Machine-learning estimates, not calculations

- P42/nmc Zn3P2(001) on Fm-3m NaCl(100): ML-r²SCAN+rVV10 work of separation 0.46 J m⁻²
- P63/mmc SrAgP(10-12) on P42/nmc HgI2(001): ML-r²SCAN+rVV10 work of separation 1.05 J m⁻²
- Pt(100)/Ca$_{3}$WO$_{6}$(010) stack: ML-r²SCAN+rVV10 (remark: this method failed a lab check: work of separation) work of separation 1.64 J m⁻²
- Fd-3m LuIr2(100) on Fd-3m YNi2(100): ML-r²SCAN+rVV10 work of separation 5.23 J m⁻²
- TmMg(100)/Mo$_{2}$B(001) stack: ML-r²SCAN+rVV10 work of separation 3.87 J m⁻²
- P-3m1 Pd3P2S8(0001) on R3m InSe(0001): ML-r²SCAN+rVV10 work of separation 0.13 J m⁻²
- ZrB$_{12}$(111)/WSe$_{2}$(0001) stack: ML-r²SCAN+rVV10 (remark: this method failed a lab check: work of separation) work of separation 0.41 J m⁻²
- film of Sr(111) on PdSi(111): ML-r²SCAN+rVV10 (remark: this method has passed no lab check, and failed one on pairs that react) work of separation 2.08 J m⁻²
- Mo$_{2}$N(101)/Ni$_{3}$P(100) stack: ML-r²SCAN+rVV10 work of separation 5.16 J m⁻²
- SrTl(111)/Mo$_{5}$Ge$_{3}$(110) stack: ML-r²SCAN+rVV10 work of separation 1.98 J m⁻²
- Pd(111)/CoGe(001) stack: ML-r²SCAN+rVV10 work of separation 3.54 J m⁻²
- I4/mcm Zr2Ni(101) on Pnma Cr3C2(001): ML-r²SCAN+rVV10 work of separation 4.09 J m⁻²
- CoAl(110)/KZnF$_{3}$(100) stack: ML-r²SCAN+rVV10 (remark: this method failed a lab check: work of separation) work of separation 1.21 J m⁻²
- Ca(111)/Ti$_{2}$N(111) stack: ML-r²SCAN+rVV10 work of separation 1.83 J m⁻²
- Fd-3m PrMg2(110) on Fm-3m YPo(100): ML-r²SCAN+rVV10 work of separation 1.28 J m⁻²
- film of Ru(0001) on TiAl-ended Ti$_{3}$AlC(111): ML-r²SCAN+rVV10 (remark: this method has passed no lab check, and failed one on pairs that react) work of separation 5.37 J m⁻²
- Pm-3m ZrIr3(110) on P63mc BeO(10-10): ML-r²SCAN+rVV10 (remark: this method failed a lab check: work of separation) work of separation 1.18 J m⁻²
- Fm-3m Rh(100) on Cmcm ZrSi2(001): ML-r²SCAN+rVV10 work of separation 4.85 J m⁻²
- Mo$_{3}$Te$_{4}$(10$\bar{1}$1)/HoRh(110) stack: ML-r²SCAN+rVV10 work of separation 1.87 J m⁻²
- tetragonal YSi$_{2}$(001)/HfSiO$_{4}$(100) stack: ML-r²SCAN+rVV10 (remark: this method failed a lab check: work of separation) work of separation 0.7 J m⁻²
- NdHg(110)/ScB$_{12}$(110) stack: ML-r²SCAN+rVV10 work of separation 3.19 J m⁻²
- Fdd2 PdF4(110) on Pmc21 InGaN2(110) [wurtzite (10-10)]: ML-r²SCAN+rVV10 work of separation 2.22 J m⁻²
- PtSe$_{2}$(0001)/LaGa$_{2}$(10$\bar{1}$1) stack: ML-r²SCAN+rVV10 work of separation 1.04 J m⁻²
- bcc W(110)/ScAl$_{3}$(110) stack: ML-r²SCAN+rVV10 work of separation 3.6 J m⁻²
- I4/mmm CaO2(001) on I-43d Bi4Ge3O12(100): ML-r²SCAN+rVV10 work of separation 0.33 J m⁻²
- NbGe$_{2}$(10$\bar{1}$0)/Nb$_{5}$Si$_{3}$(110) stack: ML-r²SCAN+rVV10 work of separation 4.09 J m⁻²
- Fm-3m ZrN(100) on Cmc21 MoP2(010): ML-r²SCAN+rVV10 work of separation 1.84 J m⁻²
- P63/mmc Nb2GaC(0001) on Pm-3m ErMg(110): ML-r²SCAN+rVV10 work of separation 3.32 J m⁻²
- RuAl(100)/Al(100) stack: ML-r²SCAN+rVV10 work of separation 5.66 J m⁻²
- P63/mmc BN(0001) on I41/a HfGeO4(103): ML-r²SCAN+rVV10 work of separation 0.42 J m⁻²
- V$_{3}$B$_{4}$(001)/WB(112) stack: ML-r²SCAN+rVV10 work of separation 5.46 J m⁻²
- ScPt$_{3}$(100)/Cu$_{2}$ZnSnSe$_{4}$(100) stack: ML-r²SCAN+rVV10 (remark: this method failed a lab check: work of separation) work of separation 2.37 J m⁻²